Compound & Functional & Electron injection barrier [eV] \\
\hline
In(101) on GaPO4(01−12) (berlinite structure) & ML-r²SCAN+rVV10 with HSE06 band edges & 2.28 \\
layered boron nitride-structured BN(0001) covered by Ga(010) & ML-r²SCAN+rVV10 with HSE06 band edges & 3.46 \\
NaF(001) covered by Ir(001) & ML-r²SCAN+rVV10 with HSE06 band edges & 4.92 \\
4H-structured SiC(11−20) covered by Re(0001) & ML-r²SCAN+rVV10 with HSE06 band edges & 1.48 \\
Cu(001) on SrF2(110) (fluorite structure) & ML-r²SCAN+rVV10 with HSE06 band edges & 3.85 \\
Al(001) on CaO(001) (rock salt structure) & ML-r²SCAN+rVV10 with HSE06 band edges & 1.82 \\
Sn-terminated SrSnO3(010) covered by Mo(110) & ML-r²SCAN+rVV10 with HSE06 band edges & 0.22 \\
CdF2(110) covered by TiAl(101) & ML-r²SCAN+rVV10 with HSE06 band edges & -0.07 \\
PbWO4(101) covered by Ga(010) & ML-r²SCAN+rVV10 with HSE06 band edges & 1.80 \\
ThO2(110) covered by RuAl(110) & ML-r²SCAN+rVV10 with HSE06 band edges & 2.94 \\
Rh(111) on WO3(001) (monoclinic tungsten trioxide structure) & ML-r²SCAN+rVV10 with HSE06 band edges & 0.29 \\
Bi(0001) on In2O3(11−20) (corundum structure) & ML-r²SCAN+rVV10 with HSE06 band edges & -0.42 \\